Approximate values: calculated results with some random noise added.

For B for Ge in plane 1 (site 5, with 4 Ti and 2 Ge as neighbours) at a contact of amorphous Ti0.50(Si,Ge)0.50 on Si0.5Ge0.5, wide sample 9, the segregation energy ΔE_seg vs. bulk expected from approximate HSE06 (Ansatz, unrelaxed) is about -0.22 eV.
Density functional theory with approximate r2SCAN (VASP, relaxed) puts the segregation energy ΔE_seg vs. bulk for a-Co0.50Si0.50/Si (contact sample 2, dopant: P_Si, plane 4, site 1, NN: 4 Si) at -0.70 eV.
The table lists the approximate r2SCAN (Ansatz, on VASP's structure) segregation energy ΔE_seg vs. bulk for the As-doped a-Ti0.33(Si,Ge)0.67/Si0.5Ge0.5 contact (sample 4, dopant on Ge site 5 of the film, next to 3 Ti, 2 Ge and 1 Si) as -0.94 eV.
The approximate r2SCAN (VASP, relaxed) result for the segregation energy ΔE_seg vs. bulk of a-Ti0.33Si0.67/Si (contact sample 1, dopant: Ga_Si, plane 3, site 1, NN: 4 Si) is about -0.30 eV.
Turning to Si-site S at the junction of amorphous Ti0.50Si0.50 with Si (sample no. 11, layer 2, site no. 3, local environment: 3 Ti, 3 Si), the approximate r2SCAN (Ansatz, on VASP's structure, k points: 4) segregation energy ΔE_seg vs. bulk amounts to -2.37 eV.
For tin incorporated interstitially in an amorphous Ti0.33Si0.67 film contacting Si (site 1 of sample 1, with 2 titanium and 8 silicon neighbors), the segregation energy ΔE_seg vs. bulk expected from approximate HSE06 + SOC is 1.48 eV.
Result for Si-site S at the junction of amorphous Ti0.50Si0.50 with Si (sample no. 11, layer 1, site no. 3, local environment: 6 Ti, 2 Si), approximate r2SCAN (VASP, relaxed) level, segregation energy ΔE_seg vs. bulk: about -2.78 eV.
Method: approximate r2SCAN (VASP, relaxed); property: segregation energy ΔE_seg vs. bulk; structure: substitutional Ga on Si site 1 (2 Ge and 2 Si neighbors) in layer 2 of the a-Ti0.50(Si,Ge)0.50/Si0.5Ge0.5 interface (sample 14); value: about -0.63 eV.
The approximate r2SCAN (VASP, relaxed) segregation energy ΔE_seg vs. bulk for the Se impurity occupying Si site 1 in layer 2 of an amorphous Ti0.50(Si,Ge)0.50 contact to Si0.5Ge0.5 (2 Ge and 2 Si neighbors, wide sample 4) is -1.2 eV.
Approximate r2SCAN (VASP, relaxed) segregation energy ΔE_seg vs. bulk for As for Si in the film (site 1, with 1 Ti, 1 Ge and 3 Si as neighbours) at a contact of amorphous Ti0.50(Si,Ge)0.50 on Si0.5Ge0.5, sample 12: about -1.01 eV.
Entry for P substituting for Si in atomic layer 1 (site 1, coordinated by 2 Ti, 1 Ge and 3 Si) in sample 4 of an amorphous Ti0.50(Si,Ge)0.50 contact on Si0.5Ge0.5: approximate r2SCAN (Ansatz, on VASP's structure) segregation energy ΔE_seg vs. bulk = -0.96 eV.
Approximate r2SCAN (Ansatz, unrelaxed) puts the segregation energy ΔE_seg vs. bulk for Se for Si in plane 2 (site 1, with 1 Ti and 4 Si as neighbours) at a contact of amorphous Ti0.50Si0.50 on Si, sample 3 at -0.42 eV.
For B for Si in plane 2 (site 2, with 1 Ti and 4 Si as neighbours) at a contact of amorphous Ti0.50Si0.50 on Si, sample 26, the segregation energy ΔE_seg vs. bulk at the approximate HSE06 (VASP, unrelaxed, k points: 2) level of theory is about -1.2 eV.
Modelling Se_Ge at the a-Ti0.62(Si,Ge)0.38/Si0.5Ge0.5 contact (plane 3, site 3, 3 Ge + 1 Si neighbours, sample 4) with approximate r2SCAN (Ansatz, on VASP's structure, k points: 4), one finds that the segregation energy ΔE_seg vs. bulk is about -1.09 eV.
As for Si-site P at the junction of amorphous Co0.50Si0.50 with Si (sample no. 1, layer 2, site no. 2, local environment: 1 Co, 4 Si), the segregation energy ΔE_seg vs. bulk with approximate r2SCAN (VASP, relaxed) comes out at -0.47 eV.
In approximate HSE06 + SOC, the segregation energy ΔE_seg vs. bulk associated with Sn for Si in plane 4 (site 3, with 4 Si as neighbours) at a contact of amorphous Mo0.33Si0.67 on Si, sample 2 is 0.10 eV.
With exchange and correlation described by approximate r2SCAN (Ansatz, on VASP's structure), the segregation energy ΔE_seg vs. bulk for S for Ge in plane 3 (site 3, with 3 Ge and 1 Si as neighbours) at a contact of amorphous Ti0.62(Si,Ge)0.38 on Si0.5Ge0.5, sample 4 is -1.15 eV.
The segregation energy ΔE_seg vs. bulk that approximate r2SCAN (VASP, relaxed) assigns to Se for Si in the film (site 19, with 7 Ti, 1 Ge and 1 Si as neighbours) at a contact of amorphous Ti0.50(Si,Ge)0.50 on Si0.5Ge0.5, wide sample 2 is -1.8 eV.
